# Neural-network predictions for known or invented materials (not first-principles results)

- tetragonal TiSb2(112) with a cubic CoSi2(111) overlayer: ML-r²SCAN+rVV10 (remark: this method failed a lab check) work per unit area to separate the interface into two free surfaces 1.81 J m⁻²
- Ca3SbAs (Pnma): ML-r²SCAN+rVV10 formation energy from the elements -1.29 eV/atom
- junction between Ca0.5Pb0.5Zr0.5Hf0.5O3 and LaSc0.75Y0.25O3, pseudomorphic on BiScO3(001): an ML model of a dielectric-dependent hybrid + spin-orbit coupling (remark: this method failed a lab check) VBO (Ca0.5Pb0.5Zr0.5Hf0.5O3 − LaSc0.75Y0.25O3) 1.02 eV
- crystalline TaRuC2 on amorphous Al2O3 with 2 O/nm² between them: ML-r²SCAN (remark: a learned potential made the glass) W_sep (unrelaxed) 2.47 J m⁻²
- Mn2As2O7 (Cm, No. 8): ML-r²SCAN+U effective mass of electrons 0.42 mₑ
- Ta2V4O9 (P-3c1, No. 165): ML-r²SCAN+U effective mass of electrons 4.5 mₑ
- Pd4Ir5 (I4/mmm, No. 139): ML-r²SCAN, quasi-harmonic to first order r²SCAN orientation-averaged coefficient of linear thermal expansion at 300 K 8.6 ×10⁻⁶ K⁻¹
- junction between LaAl0.25In0.75O3 and BaTiO3, pseudomorphic on CaZr0.5Sn0.5O3(001): an ML model of a dielectric-dependent hybrid + spin-orbit coupling (remark: this method failed a lab check) VBO (LaAl0.25In0.75O3 − BaTiO3) -0.06 eV